## LaLuGa2 (space group Pnma)
ML-DFT-r2SCAN results
plasma frequency: 1.95 eV

## melt-quenched amorphous HfO2-TiO2-P2O5 (molar ratio 60.1:36.3:3.6)
ML-r2SCAN+rVV10 results
remark: a learned potential made the glass
elastic modulus: 129 GPa

## largely disordered CaNb on amorphous SiO2
ML-DFT-r2SCAN results
remark: a learned potential made the glass; this method failed a lab check
effective work function: 2.96 eV

## BeZn2B6 (space group C2, monoclinic)
ML-r2SCAN+rVV10 results
heat of formation: 0.08 eV per atom

## Cs2TiBr6 (space group P-4m2, tetragonal)
ML-r2SCAN+rVV10 results
remark: without LO-TO splitting
highest Γ-point phonon frequency: 268 1/cm

## CuScO2 (space group P63/mmc), Cr on Cu's site, in the growth that favours it most
ML-r2SCAN with HSE06 band edges results
remark: further charges may be stable
formation energy ΔEf with the Fermi level at the center of the bandgap: 3.53 eV

## Zn(0001)/CuNbO3(110)
ML-r2SCAN+rVV10 results
remark: this method failed a lab check
interface separation energy: 0.63 J/m2

## Sc4Mg5Co2 (space group P2/m, monoclinic)
ML-DFT-r2SCAN results
estimated energy band gap: 0.00 eV

## Rb2Y6ThHf3O18 (space group P21/m, monoclinic)
ML-r2SCAN+rVV10 results
estimated energy band gap: 4.18 eV

## InSbO4 (space group Pbcn)
ML-DFT-r2SCAN results
mean κ_lat at 300 K with no phonon–isotope scattering (r2SCAN phonon BTE): 15.1 W m-1 K-1

## Ir(001) bonded to Ti-terminated 312 MAX-structured Ti3SiC2(0001)
ML-r2SCAN+rVV10 results
remark: this method failed a lab check
work of interfacial separation per unit area: 6.54 J/m2

## VC (space group P1)
ML-DFT-r2SCAN results
remark: without LO-TO splitting
highest Γ-point phonon frequency: 769 1/cm

## W3O8(SeO4) (space group P1, triclinic)
ML-HSE06+D3 results
heat of formation: -1.71 eV per atom

## Pb2SnGeTe4 (space group Cm)
ML-r2SCAN+rVV10 results
hole effective mass mp*: 0.148 m₀

## Ag2FeSiSe4 (space group P2/c, monoclinic), Be(Fe)
ML-r2SCAN with HSE06 band edges results
remark: further charges may be stable
charge-state transition level (0/-) referenced to the VBM: 0.84 eV

## LaIn3 (20-21) (space group P63/mmc, hexagonal)
ML-r2SCAN+rVV10 results
surface energy per unit area: 0.95 J/m2

## amorphous B57Hf36H7 at 2.728 g/cm³
ML-r2SCAN+rVV10 results
remark: a learned potential made the glass
elastic modulus: 309 GPa

## Al0.125Ga0.875As/In0.0625Ga0.9375As on InP(001)
ML-HSE06 + SOC results
remark: this method failed a lab check
electron barrier from Al0.125Ga0.875As into In0.0625Ga0.9375As: -0.15 eV

## Sm9Ga8Ge12O48 (space group C2, monoclinic)
ML-DFT-r2SCAN results
shear modulus: 71 GPa

## Sb2Te3 monolayer contacted by VSe2
ML-r2SCAN+rVV10 with HSE06 band edges results
remark: this method failed a lab check
n-type SBH: 0.42 eV

## Al2AgNi (space group P4mm, tetragonal)
ML-DFT-r2SCAN results
incompressibility: 127 GPa

## CrPd15Zn4 (space group P4/mmm, tetragonal)
ML-DFT-r2SCAN results
plasma frequency: 3.63 eV

## Cu2HgSiTe3S (space group Cm, monoclinic), Ti(Si)
ML-r2SCAN+rVV10 with HSE06 band edges results
remark: further charges may be stable
charge-state transition level (+/0) referenced to the VBM: 0.01 eV

## melt-quenched amorphous Si0.58Sr0.21Sc0.17Ti0.04O1.37N0.22
ML-DFT-HSE06 results
remark: a learned potential made the glass
estimated electronic gap counting tail states: 4.30 eV

## BaLa2ZnO5 (space group I4/mcm, tetragonal), Eu(La)
ML-r2SCAN with HSE06 band edges results
remark: further charges may be stable
charge-state transition level (0/-) referenced to the VBM: 2.92 eV

## ZrNbCN (space group P63mc, hexagonal), interchange of one C atom and one Zr atom, charge: 0
ML-DFT-r2SCAN results
swap energy ΔE_swap for two nearby atoms: 12.96 eV

## melt-quenched amorphous Si-Mg-Al-Ti-O-N (cation ratio Si:Mg:Al:Ti = 38:31:20:11, N/(N+O) = 0.28)
ML-DFT-r2SCAN results
remark: a learned potential made the glass
formation energy per atom (ΔEf): -2.43 eV per atom

## LaFeO3 (space group Pnma, orthorhombic), 300 K
ML-r2SCAN+U results
isotopically pure lattice thermal conductivity: 4.9 W m-1 K-1

## HfO2 covered by crystalline Hf3NbC4, interfacial oxygen 4.5 nm⁻²
ML-DFT-r2SCAN results
remark: a learned potential made the glass
W_sep (unrelaxed): 3.53 J/m2

## Ba2Ru2Ge2Co (space group C2/m, monoclinic)
ML-DFT-r2SCAN results
incompressibility: 47.3 GPa

## RbFeTe2 (space group C2/c)
ML-DFT-HSE06 results
optical permittivity ε_opt: 6.41

## Sm2Zn2InAl (space group Cm)
ML-DFT-r2SCAN results
plasma frequency: 2.99 eV